These calculated values have been blurred a little, so none is exact

alpha-quartz GeO2, F–H complex (F_O–H_i) by approximate HSE06 → (0/2+) level relative to the valence band maximum 3.94 eV
monoclinic HfO2 (P2_1/c), N–vacancy complex (N_O–Va_O) by approximate HSE06 (remark: the host may rearrange around N_O–v_O(+7); N_O–v_O(+7) may not be converged; N_O–v_O(+6) may not be converged) → (6+/7+) level relative to the valence band maximum 0.41 eV
2H-MoS2, N–Nb complex (N_S–Nb_Mo) by approximate HSE06 → (−/0) level relative to the valence band maximum 0.63 eV
alpha-Al2O3 (R-3c), Ge on Al's site next to Zn on Al's site by approximate HSE06 → (0/+) level relative to the valence band maximum 0.15 eV
c-In2O3, Mo–N complex (Mo_In–N_O) by approximate HSE06 (remark: the host may rearrange around Mo_In–N_O(+4)) → (2+/4+) level relative to the valence band maximum -0.01 eV
β-Si3N4 (P6_3/m), Ge–vacancy complex (Ge_Si–Va_N) by approximate HSE06 → (0/+) level relative to the valence band maximum 2.87 eV
ZrHfO4 (Pc), C–Si complex (C_O–Si_Hf), an ordered alloy by approximate HSE06 → (2+/4+) level relative to the valence band maximum 2.85 eV
α-GaN, F–F complex (F_N–F_N) by approximate HSE06 → (2+/4+) level relative to the valence band maximum 1.3 eV
C (Fd-3m), Sn on C's site next to a vacancy of C by approximate HSE06 → (0/+) level relative to the valence band maximum 0.64 eV
low quartz (SiO2), H–H complex (H_i–H_i) by approximate HSE06 (remark: H_i–H_i(+2) is lower with its parts further apart) → (0/2+) level relative to the valence band maximum 2.67 eV
monoclinic ZrO2, Cl–F complex (Cl_O–F_i) by approximate HSE06 → (−/0) level relative to the valence band maximum 4.83 eV
rhombohedral perovskite AlLaO3, Sr–vacancy complex (Sr_La–Va_O) by approximate HSE06 → (−/0) level relative to the valence band maximum 4.49 eV
A-type La2O3, native O interstitial by approximate HSE06 → (2−/0) level relative to the valence band maximum 1.88 eV
w-AlN, Be–Hf complex (Be_Al–Hf_Al) by approximate HSE06 → (0/+) level relative to the valence band maximum 0.6 eV
4H-SiC, vanadium-for-Si substitution next to a F interstitial by approximate HSE06 → (0/+) level relative to the valence band maximum 1.14 eV
anatase (TiO2), Al–Y complex (Al_Ti–Y_Ti) by approximate HSE06 → (2−/0) level relative to the valence band maximum 1.54 eV